Neither calculated nor measured, every value below is a machine-learned model's estimate of what the named method would find. Some random noise has been added.

For the binding energy (cost of moving the two defects far apart, all species neutral) for the Ge-on-Mo substitution directly beside one Pt atom in place of a host Mo atom in ML molybdenum diselenide, the ML-estimated DFT-HSE06 value is 1.2 eV.
For the complex binding energy for neutral pair from neutral constituents (energy released on pairing) of the N_O-Zr_i complex in tetragonal strontium titanate, ML-estimated DFT-HSE06 yields 3.44 eV.
Question: For the complex formed by interstitial tantalum and titanium replacing zirconium (Ta_i–Ti_Zr) in ordered Hf0.5Zr0.5O2 (Pc, ordered alloy), what is the binding energy of the complex (neutral defects, positive if bound) in ML-estimated DFT-HSE06? Answer: 2.1 eV.
ML-estimated DFT-HSE06 binding energy (positive if they attract) (between neutral defects) for Pd on La's site next to interstitial Mo in hexagonal La2O3 (P-3m1): 3.1 eV.
Using ML-estimated DFT-HSE06, we find that the pair binding energy (neutral defects, energy cost of separating the pair) for gallium at the zinc position next to vanadium at the zinc position in B4 zinc oxide is about 0.48 eV.
For the complex binding energy (positive if bound) for neutral defects of the (C(As)–Co(Ga)) defect complex in GaAs, ML-estimated DFT-HSE06 yields 0.2 eV.
This section concerns silver at an interstitial site adjacent to the nitrogen vacancy in wurtzite AlN (No. 186), whose binding energy of the complex (neutral pair from neutral constituents, positive if bound) in ML-estimated DFT-HSE06 is 5.2 eV.
Using ML-estimated DFT-HSE06, we find that the binding energy Eb for neutral defects (energy released on pairing) for Sc at an interstitial site complexed with S at an interstitial site in gallium antimonide is about 1.4 eV.
ML-estimated DFT-HSE06 E_bind (energy released on pairing) for neutral pair from neutral constituents for interstitial Fe complexed with interstitial Mn in alpha-aluminium oxide: -0.6 eV.
